Estimates for ideal, clean interfaces

When Ti₃SiC₂(0001) on Hf₂Ge(101) is calculated with estimated r2SCAN+rVV10, the work of interfacial separation is 3.62 J/m2. We ran estimated r2SCAN+rVV10 on HfSiS(001) on PbF₂(110) (remark: this method failed a lab check: work of separation) and found that its work of interfacial separation is 0.36 J/m2. We ran estimated r2SCAN+rVV10 on Rh(001) on a ZrO₂(1̄11) (baddeleyite structure) substrate (remark: this method failed a lab check: a work of adhesion's change between two substrates) and found that its work of separation (WoS) is 1.64 J/m2. We ran estimated r2SCAN+rVV10 on BeTe(110) on LaLuO₃(100) and found that its work of interfacial separation is 1.79 J/m2. When P42/mnm CrO2(101) on P63/mmc Tl(0001) is calculated with estimated r2SCAN+rVV10, the work of interfacial separation is 1.12 J/m2. When SnF₃(110) on Ba₂BiSbO₆(101̄4) is calculated with estimated r2SCAN+rVV10, the work of interfacial separation is 0.84 J/m2. When Cmcm CrB(010) on P4/nmm BiOCl(001) is calculated with estimated r2SCAN+rVV10 (remark: this method failed a lab check: work of separation), the work of interfacial separation is 0.92 J/m2. We ran estimated r2SCAN+rVV10 on BaAg₅(101̄0) on WC(101̄1) and found that its work of interfacial separation is 2.19 J/m2. We ran estimated r2SCAN+rVV10 on NbPd₃(112) on RuB₂(100) and found that its work of interfacial separation is 4.2 J/m2. When PrCd(110) on hexagonal GaN(112̄0) is calculated with estimated r2SCAN+rVV10 (remark: this method failed a lab check: work of separation), the work of interfacial separation is 2.03 J/m2. We ran estimated r2SCAN+rVV10 on Pm-3m TiIr3(110) on P63/mmc MnAs(10-10) and found that its work of interfacial separation is 3.7 J/m2. When P63/mcm Y5Ge3(10-10) on Fm-3m RbH(100) is calculated with estimated r2SCAN+rVV10 (remark: this method failed a lab check: work of separation), the work of interfacial separation is 0.86 J/m2. We ran estimated r2SCAN+rVV10 on FeSn(101̄0) on ZrS₃(001) (remark: this method failed a lab check: work of separation) and found that its work of interfacial separation is 0.43 J/m2. When ThTe(110) on CuAlSe₂(110) is calculated with estimated r2SCAN+rVV10 (remark: this method failed a lab check: work of separation), the work of interfacial separation is 1.26 J/m2. When Pm-3m LuMg(100) on P63/mmc Be(0001) is calculated with estimated r2SCAN+rVV10, the work of interfacial separation is 3 J/m2. We ran estimated r2SCAN+rVV10 on Sr₃BiN(110) on KAlF₄(001) and found that its work of interfacial separation is 0.52 J/m2. We ran estimated r2SCAN+rVV10 on Fm-3m TiN(100) on P-62m TaN(10-10) and found that its work of interfacial separation is 3.44 J/m2. When ZrAl₃(001) on ScB₂(112̄0) is calculated with estimated r2SCAN+rVV10, the work of interfacial separation is 3.06 J/m2. When Pb(111) on a GaN(112̄0) (wurtzite structure) substrate is calculated with estimated r2SCAN+rVV10 (remark: this method failed its lab check), the work of separation (WoS) is 0.8 J/m2. When MoSi₂(001) on WN(101̄0) is calculated with estimated r2SCAN+rVV10, the work of interfacial separation is 1.87 J/m2. We ran estimated r2SCAN+rVV10 on Pm-3n V3Sb(100) on Pnma GeS(100) (remark: this method failed a lab check: work of separation) and found that its work of interfacial separation is 2.29 J/m2. When P-3m1 HfSe2(0001) on Pnma YCuS2(100) is calculated with estimated r2SCAN+rVV10, the work of interfacial separation is 0.27 J/m2. We ran estimated r2SCAN+rVV10 on Pm-3m Ti3InN(110) on P-4m2 AlGaAs2(100) [zincblende (110)] (remark: this method failed a lab check: work of separation) and found that its work of interfacial separation is 2.89 J/m2. We ran estimated r2SCAN+rVV10 on Pd₄S(110) on ZrH₂(101) and found that its work of interfacial separation is 3.24 J/m2. We ran estimated r2SCAN+rVV10 on Pnma PdGe(111) on Fm-3m La(111) and found that its work of interfacial separation is 2.98 J/m2. We ran estimated r2SCAN+rVV10 on CuAl(101̄) on Nb₃Si₂(111) and found that its work of interfacial separation is 3.39 J/m2. We ran estimated r2SCAN+rVV10 on P63/mcm Hf5Si3(10-10) on P21/m ZrTe3(10-1) and found that its work of interfacial separation is 2.52 J/m2. When I-42d ZnGeAs2(110) on P-4m2 HgCdTe2(100) [zincblende (110)] is calculated with estimated r2SCAN+rVV10, the work of interfacial separation is 0.55 J/m2. We ran estimated r2SCAN+rVV10 on NdTe(100) on ZrS₂(0001) (remark: this method failed a lab check: work of separation) and found that its work of interfacial separation is 1 J/m2. When In(110) on In₂Ge₂O₇(010) is calculated with estimated r2SCAN+rVV10 (remark: this method failed a lab check: work of separation), the work of interfacial separation is 1.38 J/m2. We ran estimated r2SCAN+rVV10 on LaPt₂(111) on MoN(112̄0) and found that its work of interfacial separation is 3.51 J/m2. We ran estimated r2SCAN+rVV10 on monoclinic MoO₂(100) on YbPd(110) and found that its work of interfacial separation is 1.91 J/m2.